Estimates, from a fitted model

Columns: ML-estimated enthalpy of formation from the elements [eV per atom]; ML-estimated volume per atom [Å³]
Be2Si = -0.08 11.7
Sr2SnF6 = -3.54 15.8
CaSb = -1.03 31
HClO4 (No. 62) = -0.26 12.5
NbAl0.89Cu1.11 (No. 194) = -0.31 14.6
Ho2SSe2 = -2.21 25
Ga2NiTm = -0.69 16.7
Ho2W5O13 = -2.57 12.0
CsGdTeCl2O3 = -2.28 25
YbO2 = -3.15 12.0
HZnN = -0.26 11.4
BaSn2.86In0.14 = -0.52 32
Na2Si3O7 = -2.94 11.9
CePt3 = -0.94 17.8
Sr28Al11 (No. 44) = -0.13 40
BaTlBr3 = -1.88 35